# Estimates from a network trained on simulations for real and hypothetical materials

1. dysprosium tungsten nitride (DyWN3) in Pna2_1, No. 33: ML-r2SCAN meta-GGA total (electronic + ionic) dielectric constant 56.8
2. BaRaS2O8 in Pnma, No. 62: ML-r2SCAN meta-GGA total (electronic + ionic) dielectric constant 8.9
3. SrY2(P2O7)2 in P-1: ML-r2SCAN+U and HSE06 total (electronic + ionic) dielectric constant 8.7
4. samarium telluride (Sm2Te3) in Immm, No. 71: ML-r2SCAN and r2SCAN+rVV10 total (electronic + ionic) dielectric constant 16.9
5. MgBe8ZnC10N20 in P4_2/mmc, No. 131: ML-r2SCANh total (electronic + ionic) dielectric constant 5.55
6. CaLa3InGaF15 in Cc: ML-r2SCAN meta-GGA total (electronic + ionic) dielectric constant 17.2
7. potassium lithium beryllium fluoride (KLi3Be2F8) in Pmma, No. 51: ML-r2SCAN meta-GGA total (electronic + ionic) dielectric constant 6.8
8. C10H6AgNO2 in C2/m, No. 12: ML-r2SCAN and r2SCAN+rVV10 total (electronic + ionic) dielectric constant 4.72
9. AgMo3O6(PO4)2 in P2_1/m, No. 11: ML-r2SCAN+U and HSE06 total (electronic + ionic) dielectric constant 10.8
10. Na4OCl2 in P6_3cm, No. 185: ML-r2SCAN and r2SCAN+rVV10 total (electronic + ionic) dielectric constant 5.94
11. Ba2Sr2As2O in I4/mmm: ML-r2SCAN and HSE06 total (electronic + ionic) dielectric constant 26.6
12. scandium zirconium tantalum oxide (ScZrTaO6) in P4_2nm, No. 102: ML-r2SCAN meta-GGA total (electronic + ionic) dielectric constant 33.9
13. lead barium fluoride (PbBa2F8) in P2_1/c, No. 14: ML-r2SCAN+U and HSE06 total (electronic + ionic) dielectric constant 9.3
14. barium nickel fluoride (BaNiF4) in Cmc2_1, No. 36: ML-r2SCAN+U and HSE06 total (electronic + ionic) dielectric constant 9.7
15. barium strontium zirconium oxide (BaSrZrO4) in I4mm, No. 107: ML-r2SCAN meta-GGA total (electronic + ionic) dielectric constant 42.0
16. Cs2Be3S4 in Ibam: ML-r2SCAN and r2SCAN+rVV10 total (electronic + ionic) dielectric constant 7.4